All results below come from a machine-learned surrogate that estimates what the named method would give; none is a calculation or measurement. Some random noise has been added.

The E_b (neutral pair from neutral constituents, energy released on pairing) obtained with estimated HSE06 for an interstitial H atom neighboring Se replacing O in alpha-Al₂O₃ (No. 167) is about -0.3 eV.
For the Mn-Zn pair (Mn_{Ge}–Zn_{i}) in zinc-blende Si0.5Ge0.5 (ordered alloy), the pairing energy for neutral defects (positive = bound) at the estimated HSE06 level of theory is 2.4 eV.
Based on estimated r2SCAN, the relaxed interfacial work of separation for titanium aluminide (101) on PtCoO<sub>2</sub>(01-12) with 1.4e15 atoms/cm² of H where the two meet (remark: not checked against measurements) is estimated at 1.5 J/m^2.
For a layer of tungsten(110) on a substrate of hafnium nitride (110) with H at a coverage of 0.92 ML sandwiched between them (remark: this method has passed no lab check, and failed one on pairs that react), the estimated r2SCAN+rVV10 relaxed work of separation (impurity left on the energetically preferred surface) is about 3.0 J/m^2.
According to estimated r2SCAN+rVV10, the impurity-modified work of separation for the nickel monoaluminide (110)/K-terminated potassium magnesium fluoride (001) interface with 8.5 atoms of F per square nanometre (remark: this method failed a lab check: a work of adhesion's change between two substrates) equals about 0.7 J/m^2.
For the relaxed work of separation (cost per unit area of detaching the film, with the impurity on the more favourable face) for the gold(111)/tantalum disilicide (11-21) stack with an amount of Al equivalent to 0.19 ML between the layers (remark: not checked against measurements), the estimated r2SCAN value is 1.9 J/m^2.
For one Al atom in place of a host Si atom located at the silicon(111)/CaAl<sub>2</sub> boundary (remark: an idealized interface), estimated r2SCAN gives the bulk-to-interface segregation energy as about -1.0 eV.
For rhodium germanide on silicon(001) with a single B interstitial at the interface (remark: an idealized interface), the estimated r2SCAN interfacial segregation energy is about -3.32 eV.
For the aluminum(001)/B-terminated aluminum diboride (0001) stack with F at 8.6 atoms per nm² between the layers (remark: not checked against measurements), the film-substrate work of separation (including relaxation, with the impurity remaining on the surface where it is more stable) at the estimated r2SCAN level of theory is about 1.6 J/m^2.
